Machine-learning estimates for possibly hypothetical materials (not simulated directly)

ML-r²SCAN+rVV10 gives CsKNaLiBr4 [P-1] an electron effective mass of 0.39 m0.
an ML model of a dielectric-dependent hybrid+SOC predicts that the PbZr0.25Sn0.75O3–KTa0.25Nb0.75O3 heterointerface, pseudomorphic on GdScO3(001) (remark: this method failed a lab check) has a conduction band offset (second layer relative to the first layer) of -0.97 eV.
ML-r²SCAN+rVV10 predicts that 1L BiOI/Ag (100) has an energy per unit area to separate the interface into unrelaxed slabs of 0.50 J/m^2.
ML-r²SCAN+rVV10 gives amorphous Si50Al33B17 oxynitride with 69% N (remark: a learned potential made the glass) a modulus of elasticity of 193 GPa.